Surrogate-model predictions

Pd3Te2(021) [Cmcm]/V3Ge(111) [Pm-3n] / ML-predicted r2SCAN+rVV10 / work of separation: 3.6 J/m²
Pnnm PtGe2(101) on I-42m Cu2CdGeTe4(001) / ML-predicted r2SCAN+rVV10 (remark: this method failed a lab check: work of separation) / work of separation: 1.02 J/m²
W5Si3(110) [I4/mcm]/Ca3SnO(110) [Pm-3m] / ML-predicted r2SCAN+rVV10 (remark: this method failed a lab check: work of separation) / work of separation: 1.78 J/m²
BiSe2(100) [C2/m]/ZnTe(100) [F-43m] / ML-predicted r2SCAN+rVV10 / work of separation: 0.66 J/m²
OsSb2(010) [Pnnm]/TlI(010) [Cmcm] / ML-predicted r2SCAN+rVV10 / work of separation: 0.34 J/m²
Cmcm NaAlF4(010) on Pnma YAlO3(100) / ML-predicted r2SCAN+rVV10 / work of separation: 0.86 J/m²
Hf(0001) on N-terminated Ti3AlN(111) / ML-predicted r2SCAN+rVV10 (remark: this method has passed no lab check, and failed one on pairs that react) / work of separation: 4.19 J/m²
Fm-3m Co(111) on P6/mmm YGa2(10-11) / ML-predicted r2SCAN+rVV10 / work of separation: 3.13 J/m²
Tl(0001) [P63/mmc]/ZnGeO3(0001) [R-3] / ML-predicted r2SCAN+rVV10 (remark: this method failed a lab check: work of separation) / work of separation: 0.66 J/m²
Hf(10-10) [P63/mmc]/Ba3P14(010) [P21/c] / ML-predicted r2SCAN+rVV10 (remark: this method failed a lab check: work of separation) / work of separation: 3.38 J/m²
YbIn(100) [Pm-3m]/Ni3S2(10-11) [R32] / ML-predicted r2SCAN+rVV10 / work of separation: 2.24 J/m²
LaMg3(110) [Fm-3m]/Zr2Se(110) [Pnnm] / ML-predicted r2SCAN+rVV10 / work of separation: 1.99 J/m²